# Approximate values from a learned model (not calculations)

crystal & space group & method & minimum unscreened plasma frequency [eV] \\
\hline
Be2Ni24Sn3Au10 & C2/m & ML-DFT-r2SCAN & 3.12 \\